Estimates for ideal, clean interfaces

Compound; Functional; Remark; Interfacial work of separation [J/m2]
AlInAs2 (100) [zincblende (110)]/K2Te (110); ML-predicted r²SCAN+rVV10; -; 0.56
NaF (110)/La (111) interface; ML-predicted r²SCAN+rVV10; this method failed a lab check: a work of adhesion's change between two substrates; 0.79
MoSi2 (001)/CaTi2O4 (001); ML-predicted r²SCAN+rVV10; -; 2.01
Fm-3m TbAs(100) on R-3m Ba2NF(10-14); ML-predicted r²SCAN+rVV10; this method failed a lab check: work of separation; 1.11
Cmcm Zr3AlN(001) on P-3m1 MgBr2(0001); ML-predicted r²SCAN+rVV10; this method failed a lab check: work of separation; 0.41
FePd (001)/PtSi (011); ML-predicted r²SCAN+rVV10; -; 3.3
monoclinic Ga2O3 (100)/Te (10-10); ML-predicted r²SCAN+rVV10; -; 0.34
CaZn2As2 (0001)/BaTe (100); ML-predicted r²SCAN+rVV10; -; 0.63
FePt (100)/LiCl (100); ML-predicted r²SCAN+rVV10; this method failed a lab check: work of separation; 0.9
YGe3 (010)/SrPd2 (100); ML-predicted r²SCAN+rVV10; -; 2.92
I4/mcm Ta5Si3(211) on Fm-3m Th(100); ML-predicted r²SCAN+rVV10; -; 3.13
MgB2 (0001)/NbIr3 (111); ML-predicted r²SCAN+rVV10; -; 5.7